{"compound": "Ag (001)/rock salt-structured TiC (001)", "method": "ML-r2SCAN+rVV10", "remark": "this method failed a lab check", "work of separation W_sep [J/m2]": 1.65}
{"compound": "Rh(001) on Al-ended Nb2AlC(0001) (211 MAX structure)", "method": "ML-r2SCAN+rVV10", "remark": "this method failed a lab check", "work of separation W_sep [J/m2]": 5.45}
{"compound": "Sb(0001) on Ta2Si(101) (CuAl2 structure)", "method": "ML-r2SCAN+rVV10", "remark": "this method failed a lab check", "work of separation W_sep [J/m2]": 1.84}
{"compound": "Ni (111)/B-ended aluminium diboride-structured TiB2 (0001)", "method": "ML-r2SCAN+rVV10", "remark": "this method failed a lab check", "work of separation W_sep [J/m2]": 5.13}
{"compound": "CoAl (110)/K-ended cubic perovskite-structured KMgF3 (001)", "method": "ML-r2SCAN+rVV10", "remark": "this method failed a lab check", "work of separation W_sep [J/m2]": 0.27}
{"compound": "Cu (111)/rock salt-structured KBr (110)", "method": "ML-r2SCAN+rVV10", "remark": "this method failed a lab check", "work of separation W_sep [J/m2]": 0.47}
{"compound": "NiAl (110)/Hf-ended orthorhombic perovskite-structured SrHfO3 (101)", "method": "ML-r2SCAN+rVV10", "remark": "this method failed a lab check", "work of separation W_sep [J/m2]": 1.50}
{"compound": "In (101)/ζ-Fe2N-structured W2C (111)", "method": "ML-r2SCAN+rVV10", "remark": "this method failed a lab check", "work of separation W_sep [J/m2]": 2.43}
{"compound": "CuZn (110)/TiO2 (110) (rutile type)", "method": "ML-r2SCAN+rVV10", "remark": "this method failed a lab check", "work of separation W_sep [J/m2]": 1.07}
{"compound": "Rh (111)/MnP-structured IrSi (010)", "method": "ML-r2SCAN+rVV10", "remark": "this method failed a lab check", "work of separation W_sep [J/m2]": 4.54}
{"compound": "Os (0001)/SiO2 (100) (rutile type)", "method": "ML-r2SCAN+rVV10", "remark": "this method failed a lab check", "work of separation W_sep [J/m2]": 0.45}
{"compound": "Na (110)/tungsten carbide-structured MoC (10−11)", "method": "ML-r2SCAN+rVV10", "remark": "this method failed a lab check", "work of separation W_sep [J/m2]": 1.22}